* hexagonal Ho (0001)/cubic Li3Sb (111): ML-r2SCAN+rVV10 dipole-induced potential shift at the interface 1.23 eV
* tetragonal La2O2Te (102)/zinc-blende ZnTe (100): ML-r2SCAN+rVV10 dipole-induced potential shift at the interface -1.68 eV
* monoclinic MoO2 (100)/cubic BaS (100): ML-r2SCAN+rVV10 dipole-induced potential shift at the interface 1.04 eV
* cubic KMgF3 (100)/orthorhombic Ge2ON2 (110): ML-r2SCAN+rVV10 dipole-induced potential shift at the interface -0.95 eV
* rhombohedral MoS2 (0001)/hexagonal GaN (10-10): ML-r2SCAN+rVV10 dipole-induced potential shift at the interface -0.25 eV
* L12 NbRh3 (110)/cubic Ge (100): ML-r2SCAN+rVV10 dipole-induced potential shift at the interface -0.25 eV
* I-42m Cu2ZnGeSe4(001) on Fm-3m PbSe(111): ML-r2SCAN+rVV10 dipole-induced potential shift at the interface 0.60 eV
* cubic Ca (111)/cubic CaS (100): ML-r2SCAN+rVV10 dipole-induced potential shift at the interface 1.03 eV
* cubic CsF (100)/cubic HfO2 (110): ML-r2SCAN+rVV10 dipole-induced potential shift at the interface -2.54 eV
* fcc Cu (111)/cubic RbCl (100): ML-r2SCAN+rVV10 dipole-induced potential shift at the interface 1.82 eV
* tetragonal WB (001)/hexagonal WSe2 (0001): ML-r2SCAN+rVV10 dipole-induced potential shift at the interface 0.47 eV
* monoclinic Y2SiO5 (10-1)/cubic RuSi (100): ML-r2SCAN+rVV10 dipole-induced potential shift at the interface -0.81 eV
* P21/c HfO2(111) on R-3m MgCN2(01-12): ML-r2SCAN+rVV10 dipole-induced potential shift at the interface 0.57 eV
* tetragonal Cs2HgO2 (110)/cubic SrMnO3 (110): ML-r2SCAN+rVV10 dipole-induced potential shift at the interface -1.97 eV
* Amm2 La4O4Se3(100) on P-3m1 AgScSe2(10-12): ML-r2SCAN+rVV10 dipole-induced potential shift at the interface -1.38 eV
* P4/nmm Ba2OTe(001) on R-3m CuGaO2(01-12): ML-r2SCAN+rVV10 dipole-induced potential shift at the interface -0.98 eV
* spinel ZnAl2S4 (111)/tetragonal PrOCl (001): ML-r2SCAN+rVV10 dipole-induced potential shift at the interface 0.36 eV
* cubic LuPd (110)/cubic RuSi (110): ML-r2SCAN+rVV10 dipole-induced potential shift at the interface -1.80 eV
* monoclinic ZrS3 (001)/fluorite CaF2 (110): ML-r2SCAN+rVV10 dipole-induced potential shift at the interface -0.12 eV
* tetragonal Li2CN2 (101)/tetragonal BaTiO3 (110), lattice match 3: ML-r2SCAN+rVV10 dipole-induced potential shift at the interface -0.20 eV
* P4/mmm TiAl(001) on F-43m BP(110), fit 2: ML-r2SCAN+rVV10 dipole-induced potential shift at the interface -0.53 eV
* tetragonal Bi2OS2 (001)/hexagonal CdSe (10-10): ML-r2SCAN+rVV10 dipole-induced potential shift at the interface -0.64 eV
* WC-type ZrTe (10-10)/tetragonal CuGaSe2 (110): ML-r2SCAN+rVV10 dipole-induced potential shift at the interface -0.19 eV
* fcc Al (111)/tetragonal Zr3GeO8 (103): ML-r2SCAN+rVV10 dipole-induced potential shift at the interface -0.06 eV